Estimated by a model fitted to DFT

P4/mbm Hf3Ge2(110) on P42/mnm RuIn3(101) / estimated r2SCAN+rVV10 (remark: this method failed a lab check: work of separation) / work of interfacial separation 3.1 J/m2
film of MgPdF6(01-12) on lanthanum yttrium oxide (001) / estimated r2SCAN+rVV10 / work of interfacial separation 1.55 J/m2
Fm-3m Al(111) on P-6m2 MoC(11-20) / estimated r2SCAN+rVV10 / work of interfacial separation 3.87 J/m2
film of barium zinc oxysulfide (110) on InGaSb2(100) [zincblende (110)] / estimated r2SCAN+rVV10 / work of interfacial separation 0.88 J/m2
film of Nb3Se4(10-10) on cubic cadmium selenide (110) / estimated r2SCAN+rVV10 (remark: this method failed a lab check: work of separation) / work of interfacial separation 0.78 J/m2
film of gallium(100) on calcium iodide (0001) / estimated r2SCAN+rVV10 (remark: this method failed a lab check: work of separation) / work of interfacial separation 0.28 J/m2
AgMg(110) on Hf-ended SrHfO3(010) (orthorhombic perovskite structure) / estimated r2SCAN+rVV10 (remark: this method failed a lab check: a work of adhesion's change between two substrates) / work of separation (WoS) 1.07 J/m2
film of TiTc(100) on hafnium triselenide (001) / estimated r2SCAN+rVV10 (remark: this method failed a lab check: work of separation) / work of interfacial separation 2.17 J/m2
film of rubidium sulfide (111) on rubidium fluoride (100) / estimated r2SCAN+rVV10 / work of interfacial separation 0.19 J/m2
film of iron platinum (100) on zirconium digermanide (021) / estimated r2SCAN+rVV10 / work of interfacial separation 3.25 J/m2
film of CuAl(10-1) on LuMg(110) / estimated r2SCAN+rVV10 / work of interfacial separation 2.68 J/m2
film of technetium(0001) on scandium monotelluride (10-10) / estimated r2SCAN+rVV10 / work of interfacial separation 1.54 J/m2
Pmmn RuB2(001) on Pm-3m ScRh3(111) / estimated r2SCAN+rVV10 / work of interfacial separation 4.35 J/m2
film of Ti3B4(001) on Ti8C5(01-15) / estimated r2SCAN+rVV10 / work of interfacial separation 3.91 J/m2
Pcca BiGaO3(001) on Pnma BeAl2O4(101) / estimated r2SCAN+rVV10 / work of interfacial separation 2 J/m2
film of antimony(01-15) on aluminum(111) / estimated r2SCAN+rVV10 / work of interfacial separation 0.79 J/m2
R-3m RbSmO2(0001) on P63mc AlN(0001)B / estimated r2SCAN+rVV10 / work of interfacial separation 0.9 J/m2
film of tin selenide (010) [Cmcm] on strontium disulfide (001) / estimated r2SCAN+rVV10 / work of interfacial separation 0.31 J/m2
film of Nb3Au(100) on palladium(100) / estimated r2SCAN+rVV10 / work of interfacial separation 4.86 J/m2
film of Nb2AlC(0001) on Rb2P3(001) / estimated r2SCAN+rVV10 (remark: this method failed a lab check: work of separation) / work of interfacial separation 0.51 J/m2
calcium(111)/Pb-terminated tetragonal perovskite-structured lead titanate (100) stack / estimated r2SCAN+rVV10 (remark: this method failed a lab check: a work of adhesion's change between two substrates) / work of separation (WoS) 0.97 J/m2
Imma BaAg2(011) on Cmmm Ta5B6(010) / estimated r2SCAN+rVV10 / work of interfacial separation 2.22 J/m2
film of lead sulfide (100) on cubic cadmium sulfide (110) / estimated r2SCAN+rVV10 / work of interfacial separation 0.38 J/m2
film of Zr5Te6(11-20) on titanium monoselenide (10-10) / estimated r2SCAN+rVV10 / work of interfacial separation 1.15 J/m2